## tetragonal C3GeO8 (space group I-42m)
ML-r²SCAN results
r2SCAN high-frequency relative permittivity: 2.60

## tetragonal BeNBr (space group P4/nmm)
ML-r²SCAN results
r2SCAN high-frequency relative permittivity: 3.40

## tetragonal Sr23Ca8CrO32 (space group P4/mmm)
ML-HSE06 results
electronic contribution to the dielectric constant: 3.30

## monoclinic Na2Ca3PuO6 (space group C2/m)
ML-HSE06 results
electronic contribution to the dielectric constant: 3.31

## triclinic Li2ZnCuReF12 (space group P1)
ML-HSE06 results
electronic contribution to the dielectric constant: 2.40

## tetragonal CuScTe2 (space group P-4m2)
ML-HSE06 results
electronic contribution to the dielectric constant: 7.49

## β-thallium(I) tellurite
ML-HSE06 results
electronic contribution to the dielectric constant: 5.11

## monoclinic ErGaO3 (space group P21)
ML-HSE06 results
electronic contribution to the dielectric constant: 3.55

## monoclinic CuMg2InSe4 (space group Cm)
ML-r²SCAN results
r2SCAN high-frequency relative permittivity: 7.00

## monoclinic Ca2HfO(PO4)2 (space group Cc)
ML-r²SCAN results
electronic contribution to the dielectric constant: 3.02

## Na3Li2Bi2Mo5P3O20 (space group C2)
ML-HSE06 results
electronic contribution to the dielectric constant: 4.26

## monoclinic GeRuO4 (space group C2/m)
ML-HSE06 results
electronic contribution to the dielectric constant: 5.93